Machine-learning estimates, not calculations

Within estimated r²SCAN+rVV10, V2AlC(0001) on cubic SrZrO3(100) (remark: this method failed a lab check: work of separation) is found to have a work of separation (WoS) of 2 J m-2.

Within estimated r²SCAN+rVV10, TbPO4(110) on BaHfN2(001) is found to have a work of separation (WoS) of 0.7 J m-2.

TbAs(100) on AgGaSe2(110) was studied in estimated r²SCAN+rVV10 (remark: this method failed a lab check: work of separation), where its work of separation (WoS) equals 0.7 J m-2.

Within estimated r²SCAN+rVV10, P63/mcm Ti5Si3(10-10) on Fm-3m PtSn2(110) is found to have a work of separation (WoS) of 2.8 J m-2.